Values estimated by a neural network for real and hypothetical materials

Within ML-r²SCAN, Ba and Au on each other's sites in orthorhombic Ba$_{6}$Au$_{2}$Al (Fmmm) (charge: 0) is found to have an energy cost of swapping two nearby atoms of 1.87 eV.

orthorhombic Ba$_{3}$HfGe$_{2}$ (Immm) was studied in ML-r²SCAN, where its shear elastic modulus equals 16.3 GPa.

GaAs/Hg0.4375Zn0.5625S0.4375Se0.4375Te0.125 on ZnSe(001) was studied in ML-HSE06 + SOC (remark: this method failed a lab check), where its valence band discontinuity ΔE$_{v}$ (positive if higher in GaAs) equals 0.40 eV.

The (110) surface of BaHf3Zn5As2Ru2 (I4/mmm) was studied in ML-RPBE, where its adsorption energy of atomic sulfur at the GGA-RPBE level equals -2.25 eV.

Within ML-r²SCAN, a (11$\bar{2}$0) slab of hexagonal Zn$_{5}$SiN$_{4}$ (P$\bar{6}$m2) is found to have a γ$_{surf}$ of 0.92 J m-2.

Within ML-r²SCAN, PdNi2Al4 (Cmmm) is found to have a shear elastic modulus of 80 GPa.

Within ML-r²SCAN, Si$_{31}$Ta$_{3.3}$Ti$_{2.6}$O$_{38.5}$N$_{24.6}$ glass (remark: a learned potential made the glass) is found to have a form. energy of -2.10 eV/atom.

Within ML-HSE, monoclinic ordered Hg$_{0.5}$Mg$_{0.5}$O (C2/m) is found to have an estimated energy band gap of 3.15 eV.

rutile-structured magnesium fluoride (100) with a chromium(110) overlayer was studied in ML-r²SCAN+rVV10 with HSE06 band edges, where its n-type SBH equals 2.75 eV.

The point defect V$_{O}$ in monoclinic ordered Bi$_{2}$Sn$_{0.25}$Si$_{1.75}$O$_{7}$ (C2/m) was studied in ML-DD-RSH-CAM (remark: further charges may be stable), where its (0/1−) CTL above the VBM equals 4.38 eV.

the Ag host with Mn solute at T = 800 K was studied in ML-r²SCAN, where its Gibbs free energy of grain boundary segregation equals -0.01 eV.

Within ML-r²SCAN+rVV10, tetragonal CF$_{4}$ (I$\bar{4}$2m) is found to have a valence-band hole effective mass of 11.1 mₑ.